Estimates, from a fitted model

Columns: ML-estimated lattice thermal conductivity κ_L [W/(m K)]; ML-estimated shear modulus [gigapascals]; ML-estimated thermal conductivity k [W/m·K]; ML-estimated polycrystalline Young's modulus [GPa]
SnBi3SbS7: 0.80 20.4 0.67 48.6
RuVBi6 (#204): 0.92 18.9 0.75 50
SrSi0.06Ag4As1.94: 0.63 21.1 5.1 56
K4MgSb2: 0.68 6.5 1.1 16.3
LiAl2AgS4: 2.47 22.2 1.6 60
In2FeTe: 1.53 23.8 2.2 63
Pr0.89Fe3.25Mn0.75Sb12.02: 1.18 53 1.4 126
EuLuCuS3: 2.01 34.5 1.5 86
GeSbS3: 1.59 14.6 1.5 34.9
MgPtP: 3.30 45.9 9 124
Nb0.85CoSb0.85Ge0.15: 3.60 75 5.2 194
CaIr0.0794Co1.5086Ni0.302As2: 3.91 43.6 11 110
La0.0162Ta0.7938CoSn: 5.8 85 6.6 217
PAl3SbTe7: 0.93 12.7 0.9 31.9
Yb5.6Ca2.4Ge3Sb5: 1.32 29.8 1.0 73
SrCu2Te2: 1.03 17.3 1.1 45.6
AuSnZr: 4.32 51 9 139
Ge0.92Si0.08Bi3SbTe7: 0.52 19.2 0.69 48.6
ZrNiIn: 6.0 63 13 168
AsP2S6Tl: 0.92 10.4 0.9 25.9
CaP2Pd2Au: 1.77 38.0 17 103
Cu0.95Ag0.05InTe2: 3.48 19.2 3.3 51
Ca0.3Dy0.7K1.87As2: 0.93 15.2 1.0 38.3
KBi0.92Sb0.08S2: 1.00 20.8 0.79 51